{"compound": "Ge3Te2Se", "space_group": "#156", "method": "ML-r2SCAN and r2SCAN+rVV10", "ion-clamped dielectric constant": 31.7}